These calculated values have been blurred a little, so none is exact.

We consider Au on Si's site next to P on Si's site in diamond cubic Si (Fd-3m), for which the approximate r2SCAN meta-GGA transition level ε(+/0) measured from the VBM is about -0.2 eV.
Based on approximate HSE06 hybrid DFT, the transition level ε(2-/3-) measured from the VBM for C on Ge's site next to C on Ge's site in diamond-cubic Ge (Fd-3m) is estimated at about 1.05 eV.
When a nearest-neighbor Hf_Si–S_O pair in low quartz (silicon(IV) oxide) (remark: the host may rearrange around Hf_Si–S_O(+2)) is treated with approximate HSE06 hybrid DFT, the transition level ε(2+/+) measured from the VBM is 0.77 eV.
The transition level ε(0/-) measured from the VBM that approximate HSE06 hybrid DFT assigns to C on Si's site next to a vacancy of Si in 4H-SiC (P63mc) (remark: C_Si–v_Si can rearrange into a lower defect) is 0.98 eV.
Approximate r2SCAN meta-GGA transition level ε(0/-) measured from the VBM for a nearest-neighbor B_Ga–Fe_Ga pair in α-gallium mononitride: about 2.6 eV.
For a nearest-neighbor Hᵢ–Hᵢ pair in rhombohedral perovskite lanthanum aluminium oxide (remark: at or just beyond a band edge in HSE06), the approximate PBE0 transition level ε(0/2-) measured from the VBM is about 5.6 eV.
Here the transition level ε(0/-) measured from the VBM for a nearest-neighbor Na_Mg–Sc_Mg pair in periclase (magnesium monoxide) (remark: at or just beyond a band edge in HSE06) is given by approximate PBE0 as 7.2 eV.
